{"compound": "amorphous ZrO2 covered by V3Ba", "method": "ML-r²SCAN", "remark": "a learned potential made the glass", "unrelaxed W_sep [J m⁻²]": 2.59}
{"compound": "CdCuSn", "space_group": "#216", "method": "ML-PBEsol with spin–orbit coupling", "resistivity ρ at 300 K [μΩ·cm]": 6.2}
{"compound": "CaAg2S2 (114) surface", "space_group": "#141", "method": "ML-r²SCAN", "surface formation energy [J m⁻²]": 0.50}
{"compound": "YLuO3/SrHf0.75Ti0.25O3 on KTa0.75Nb0.25O3(001)", "method": "an ML model of a dielectric-dependent hybrid with spin–orbit coupling", "remark": "this method failed a lab check", "ΔE_c (SrHf0.75Ti0.25O3 relative to YLuO3) [eV]": -2.15}
{"compound": "Y6WO12", "space_group": "#148", "system": "H at an interstitial site", "method": "ML-HSE", "remark": "further charges may be stable", "E(+1/0) - E_VBM [eV]": 3.51}
{"compound": "RaRh4O7", "space_group": "#2", "method": "ML-r²SCAN", "m_h [m0]": 4.4}
{"compound": "AgPtCl2F4", "space_group": "#12", "method": "ML-HSE", "predicted energy gap [eV]": 0.40}
{"compound": "MoTe4 (100) surface", "space_group": "#124", "method": "ML-r2SCAN+rVV10", "E_vac − E_F [eV]": 4.72}
{"compound": "NaAgLa2F11", "space_group": "P-1", "method": "ML-r²SCAN", "m_e* [m0]": 16.3}
{"compound": "Zn2MoO4(TeO3)", "space_group": "#4", "system": "substitutional Al impurity at the Zn site", "method": "ML-DD-RSH-CAM", "remark": "further charges may be stable", "E(0/-1) - E_VBM [eV]": 5.60}
{"compound": "Na2SrP4O12", "space_group": "C2", "method": "ML-HSE", "E_f [eV per atom]": -2.48}
{"compound": "Cr7Ir2Pd2Pt3", "space_group": "#63", "method": "ML-r²SCAN", "E_f [eV per atom]": -0.26}
{"compound": "Ca2Mg2GeSi", "space_group": "#99", "system": "Ca on the Mg site, in the growth that favours it most", "method": "ML-r2SCAN with HSE06 band edges", "remark": "further charges may be stable", "formation energy with the Fermi level at midgap [eV]": 0.60}
{"compound": "ZrCr2/Ge (111) contact", "method": "ML-r2SCAN with HSE06 band edges", "remark": "this method failed a lab check", "electron Schottky barrier [eV]": 0.45}
{"compound": "Lu2Cu3GaO6", "space_group": "#193", "method": "ML-HSE", "predicted energy gap [eV]": 3.25}
{"compound": "Ba2Au2SbAs", "space_group": "P-6m2", "method": "ML-GGA-PBEsol", "E_f [eV per atom]": -0.92}
{"compound": "IrOs on amorphous Al2O3", "method": "ML-r²SCAN", "remark": "a learned potential made the glass; this method failed a lab check", "effective work function [eV]": 4.76}
{"compound": "InScP2S6", "space_group": "#4", "method": "ML-r2SCAN+rVV10", "compression modulus [GPa]": 25.9}
{"compound": "amorphous 82.4SiO2-17.6Sc2O3 (mol%)", "method": "an ML model of a learned potential", "mass per unit volume [g/cc]": 2.56}
{"compound": "ReO3/CdZnTe2 (001) contact", "method": "ML-r2SCAN with HSE06 band edges", "remark": "this method failed a lab check", "electron Schottky barrier [eV]": 1.23}
{"compound": "BaPt2P3", "space_group": "#14", "system": "H at an interstitial site", "method": "ML-DD-RSH-CAM", "remark": "further charges may be stable", "E(+1/0) - E_VBM [eV]": 0.38}
{"compound": "amorphous Ga22Mg24Se54", "method": "ML-r2SCAN+rVV10", "remark": "a learned potential made the glass", "elastic modulus (E) [GPa]": 43.6}
{"compound": "Ir (111) on top of C (110) (diamond structure)", "method": "ML-r2SCAN+rVV10 with HSE06 band edges", "electron Schottky barrier [eV]": 4.13}
{"compound": "Cu (111)/Ge (100) stack", "method": "ML-r2SCAN+rVV10 with HSE06 band edges", "remark": "this method failed a lab check", "electron Schottky barrier [eV]": 0.65}